K₀.₅Na₀.₅NbO₃/lanthanum scandate heterojunction, strained to PrScO₃ (001) by an ML model of a dielectric-dependent hybrid with spin–orbit coupling (remark: this method failed a lab check) => electron barrier from the first layer into the second 3.1 eV
lanthanum indate/potassium niobate heterojunction, strained to SrHf₀.₇₅Ti₀.₂₅O₃ (001) by an ML model of a dielectric-dependent hybrid with spin–orbit coupling (remark: this method failed a lab check) => hole barrier from the first layer into the second -0.1 eV
NbNiRuCu in Pmmm, neutral Cu-site vacancy, Cu-rich by ML-r2SCAN => formation energy 1.7 eV
In₀.₁₈₇₅Al₀.₈₁₂₅N/In₀.₃₁₂₅Al₀.₆₈₇₅N heterojunction, strained to GaN (0001) by ML-HSE06 with spin–orbit coupling (remark: this method failed a lab check) => electron barrier from the first layer into the second -0.5 eV
crystalline Mo3W on amorphous Al2O3 by ML-r2SCAN (remark: a learned potential made the glass; this method failed a lab check) => effective work function 4.2 eV
Ce6Sc2Si4SnS22 in P-1 by ML-r2SCAN => bulk modulus 48 GPa
Ba0.5Ca0.5TiO3/AgSbO3 on AgSbO3(001) by an ML model of a dielectric-dependent hybrid with spin–orbit coupling (remark: this method failed a lab check) => electron barrier from the first layer into the second -2.0 eV
Ge₉Sb₁₀S₈₁ glass by an ML model of a learned potential => density 2.6 g/cm³
C14H26CdN2O12 in P-1 by ML-r2SCAN+rVV10 => shear modulus 8 GPa
NaCd₄P₃ (0001) in R-3m by ML-r2SCAN+rVV10 => ionization potential 2.7 eV
a-Tm₀.₉Gd₀.₁O₁.₅/SiGe₃ gate stack by ML-r2SCAN with hybrid band edges (remark: a learned potential made the glass; this method failed a lab check; 4f levels left out) => electron barrier 2.4 eV
Bi3S4Cl in C2/m by ML-r2SCAN+rVV10 => estimated band gap 1.5 eV
Ba₂AlMoO₆ in P2₁/c by ML-r2SCAN (remark: without LO-TO splitting) => highest zone-center phonon frequency 802 cm⁻¹
Sr₀.₅Pb₀.₅SnO₃/lead metastannate heterojunction, strained to KTaO₃ (001) by an ML model of a dielectric-dependent hybrid with spin–orbit coupling (remark: this method failed a lab check) => electron barrier from the first layer into the second -0.3 eV
Rb10Na6Li9In5O20 in P4/mmm by ML-r2SCAN => hole mass 6 m_e
Ra₁₂AcLa₃N₁₂ in C222, temperature: 300 by ML-r2SCAN => mean lattice thermal conductivity with one isotope of each element at 300 K by the Boltzmann equation in r2SCAN 0.8 W/(m K)
TiVZnN (0001) in P3 by ML-RPBE => adsorption energy of O by RPBE -1.9 eV
MgNi6Zn5 in Immm by ML-r2SCAN => plasma frequency 5.6 eV
Ag2GaBTe4 in I-4, Ag vacancy by ML-r2SCAN with HSE06 band edges (remark: further charges may be stable) => transition level above valence band (0/-1) 0.0 eV
orthorhombic dinickel silicide (100) on top of cubic cadmium sulfide (100) by ML-r2SCAN+rVV10 (remark: this method failed a lab check) => work of separation 2.0 J/m²
ZrTeF₂ in P4/nmm by ML-r2SCAN => hole mass 0.4 m_e
Ca₂Mn₂Al in Immm by ML-r2SCAN => bulk modulus 42 GPa
a-Ti₀.₉Sr₀.₁O₁.₆₃N₀.₁₈/4H-SiC gate stack by ML-r2SCAN with hybrid band edges (remark: a learned potential made the glass; this method failed a lab check) => electron barrier -0.6 eV
ZrNbTc in I4mm by ML-r2SCAN => plasma energy in r2SCAN 5.2 eV
TlNaCdTe₂ in I-4m2 by ML-r2SCAN+rVV10 => estimated band gap 1.4 eV
87HfO₂-13TeO₂ glass (mol%) by ML-r2SCAN (remark: a learned potential made the glass) => static dielectric constant 19
ZnAu (02-21) in R-3m by ML-r2SCAN => surface energy 0.9 J/m²
Pd, single silicon impurity atom by ML-r2SCAN => heat of solution from its element -1.8 eV
NdAg₁₇Bi₁₄Te₁₀S₂₁ in P1 by ML-r2SCAN+rVV10 => mean lattice thermal conductivity with one isotope of each element at 300 K by the Boltzmann equation in r2SCAN 0.4 W/(m K)
bismuth scandate/YSc₀.₇₅In₀.₂₅O₃ heterojunction, strained to NaNbO₃ (001) by an ML model of a dielectric-dependent hybrid with spin–orbit coupling (remark: this method failed a lab check) => hole barrier from the first layer into the second 1.0 eV
CsNaYTaO₅ (1 0 1) in P4/nmm, from the bulk band edges by ML-r2SCAN => ionization potential 4.2 eV
Fm-3m LaMg3(110) on P21/c La2Si2O7(011) by ML-r2SCAN+rVV10 (remark: this method failed a lab check) => work of separation 1.0 J/m²